Learned estimates of DFT results for possibly hypothetical materials (not calculations).

formula & space group & system & method & result \\
\hline
ZnBePtO4 & Pnma & (100) surface & ML-DFT (r2SCAN) & E_vac − E_VBM 5.4 eV \\
ScNi2Ga on O-terminated diamond(001) & - & - & ML-DFT (r2SCAN) & specific interfacial energy -4.6 J/m^2 \\